Machine-learning estimates, not calculations

hexagonal close-packed osmium(10-11) on top of hexagonal silver cobalt oxide (0001)
functional: ML-estimated r²SCAN+rVV10
remark: this method failed a lab check: work of separation
work of separation: 3.17 J m-2

cubic LaCd(111) on top of MAX-phase Ti2GaN(0001)
functional: ML-estimated r²SCAN+rVV10
work of separation: 2.72 J m-2

tetragonal Nb4N5(100) on top of fcc copper(111)
functional: ML-estimated r²SCAN+rVV10
work of separation: 2.11 J m-2

tetragonal NbPd3(112) on top of D019 trititanium aluminide (10-10)
functional: ML-estimated r²SCAN+rVV10
work of separation: 4.39 J m-2